Estimated by a model fitted to DFT

With ML-predicted r2SCAN+rVV10, we obtain for P4/nmm InBi(001) with a P$\bar{3}$m1 PdTe$_2$(0001) overlayer an interfacial work of separation of 0.5 J m-2.
With ML-predicted r2SCAN+rVV10, we obtain for P$\bar{3}$m1 MgCl$_2$(0001) with a P6$_3$mc InN(0001)B overlayer an interfacial work of separation of 0.2 J m-2.
With ML-predicted r2SCAN+rVV10, we obtain for P$\bar{3}$m1 Ti$_2$O(01$\bar{1}$1) with a P4/nmm HfSiS(001) overlayer an interfacial work of separation of 1.7 J m-2.
With ML-predicted r2SCAN+rVV10, we obtain for AgMg(110) bonded to tungsten carbide-type MoC(10$\bar{1}$0) (remark: this method has passed no lab check, and failed one on pairs that react) an interfacial work of separation of 2.6 J m-2.
With ML-predicted r2SCAN+rVV10, we obtain for Pnma LaGaO$_3$(100) with a F$\bar{4}$3m ScPdSb(110) overlayer an interfacial work of separation of 1.5 J m-2.
With ML-predicted r2SCAN+rVV10, we obtain for P4$_2$/mnm TiO$_2$(100) with a Fm$\bar{3}$m Cu(111) overlayer (remark: this method failed a lab check: work of separation) an interfacial work of separation of 0.8 J m-2.
With ML-predicted r2SCAN+rVV10, we obtain for Pm$\bar{3}$n Nb$_3$Au(100) with a P6$_3$/mmc Ti$_3$AlC$_2$(0001) overlayer an interfacial work of separation of 4.3 J m-2.
Calculations on P6$_3$/mcm Zr$_5$Al$_3$C(10$\bar{1}$0) with a Fm$\bar{3}$m Ir(100) overlayer with ML-predicted r2SCAN+rVV10 yield an interfacial work of separation of 6.1 J m-2.
With ML-predicted r2SCAN+rVV10, we obtain for Ga(010) bonded to FeSi-type CoSi(110) (remark: this method has passed no lab check, and failed one on pairs that react) an interfacial work of separation of 2.2 J m-2.
Calculations on P6/mmm NbAu2(10-11) on Pm-3m NbO(100) with ML-predicted r2SCAN+rVV10 yield an interfacial work of separation of 3.5 J m-2.
Calculations on Ibam Ti$_6$Ge$_5$(011) with a P6$_3$/mcm Sc$_5$Ge$_3$(10$\bar{1}$0) overlayer with ML-predicted r2SCAN+rVV10 yield an interfacial work of separation of 2.7 J m-2.
Calculations on P63/mmc Ti2AlC(0001) on P63/mmc Cd(10-10) with ML-predicted r2SCAN+rVV10 yield an interfacial work of separation of 3.3 J m-2.
Calculations on Pt(001) bonded to MnP-type NiGe(111) with ML-predicted r2SCAN+rVV10 (remark: this method has passed no lab check, and failed one on pairs that react) yield an interfacial work of separation of 4 J m-2.
With ML-predicted r2SCAN+rVV10, we obtain for Cmc2$_1$ SrBi$_2$Ta$_2$O$_9$(100) with a P$\bar{4}$3m Cu$_3$VS$_4$(100) overlayer an interfacial work of separation of 0.7 J m-2.
With ML-predicted r2SCAN+rVV10, we obtain for P6$_3$mc CdSe(0001)B with a Cmce Ga(001) overlayer (remark: this method failed a lab check: work of separation) an interfacial work of separation of 0.9 J m-2.
With ML-predicted r2SCAN+rVV10, we obtain for Fm$\bar{3}$m PbSe(100) with a Pmn2$_1$ AgCd$_2$GaS$_4$(100) overlayer an interfacial work of separation of 0.5 J m-2.
Calculations on Pm$\bar{3}$m HoRh(111) with a Fddd TiSi$_2$(010) overlayer with ML-predicted r2SCAN+rVV10 yield an interfacial work of separation of 4 J m-2.
With ML-predicted r2SCAN+rVV10, we obtain for Fm$\bar{3}$m PbSe(100) with a Pnma Fe$_3$C(110) overlayer (remark: this method failed a lab check: work of separation) an interfacial work of separation of 1.5 J m-2.
With ML-predicted r2SCAN+rVV10, we obtain for Fm$\bar{3}$m Ag(110) with a R$\bar{3}$m PdCoO$_2$(0001) overlayer an interfacial work of separation of 2.9 J m-2.
With ML-predicted r2SCAN+rVV10, we obtain for P6/mmm YB2(10-11) on I4/mcm Ta5Ge3(110) an interfacial work of separation of 3.7 J m-2.
With ML-predicted r2SCAN+rVV10, we obtain for P6$_3$/mmc Na$_3$P(10$\bar{1}$0) with a Fm$\bar{3}$m Ir(111) overlayer (remark: this method failed a lab check: work of separation) an interfacial work of separation of 2.1 J m-2.
With ML-predicted r2SCAN+rVV10, we obtain for R$\bar{3}$ ZnSnF$_6$(11$\bar{2}$0) with an I4/mmm Mn$_2$Au(001) overlayer (remark: this method failed a lab check: work of separation) an interfacial work of separation of 1.6 J m-2.
Calculations on Pm-3n Mo3Si(100) on C2/m TaAs2(10-1) with ML-predicted r2SCAN+rVV10 yield an interfacial work of separation of 2.9 J m-2.
Calculations on R$\bar{3}$m GaGeTe(0001) with a P6/mmm ScB$_2$(0001) overlayer with ML-predicted r2SCAN+rVV10 (remark: this method failed a lab check: work of separation) yield an interfacial work of separation of 1.2 J m-2.
With ML-predicted r2SCAN+rVV10, we obtain for Fm$\bar{3}$m Cs$_2$TeBr$_6$(111) with a Fm$\bar{3}$m CdF$_2$(111) overlayer an interfacial work of separation of 0.3 J m-2.
With ML-predicted r2SCAN+rVV10, we obtain for Im-3m W(110) on Pnma BaH2(001) (remark: this method failed a lab check: work of separation) an interfacial work of separation of 1.7 J m-2.
With ML-predicted r2SCAN+rVV10, we obtain for Fm$\bar{3}$m Ca(111) with a P4$_2$/mnm Ti$_2$N(111) overlayer an interfacial work of separation of 1.9 J m-2.
Calculations on I4/mmm Sr$_2$ZnN$_2$(001) with a Fm$\bar{3}$m Yb(111) overlayer with ML-predicted r2SCAN+rVV10 (remark: this method failed a lab check: work of separation) yield an interfacial work of separation of 1 J m-2.
With ML-predicted r2SCAN+rVV10, we obtain for Be(0001) bonded to scheelite-type HfGeO$_4$(112) (remark: this method failed a lab check: a work of adhesion's change between two substrates) an interfacial work of separation of 1.8 J m-2.
Calculations on Fm$\bar{3}$m LaH$_2$(111) with a Cmcm TiSi$_2$(010) overlayer with ML-predicted r2SCAN+rVV10 yield an interfacial work of separation of 2.4 J m-2.
With ML-predicted r2SCAN+rVV10, we obtain for Fm$\bar{3}$m PbTe(100) with a F$\bar{4}$3m CuI(110) overlayer an interfacial work of separation of 0.2 J m-2.
Calculations on Pm$\bar{3}$m LaPb$_3$(110) with a P6$_3$/mmc V$_2$AlC(0001) overlayer with ML-predicted r2SCAN+rVV10 yield an interfacial work of separation of 2.7 J m-2.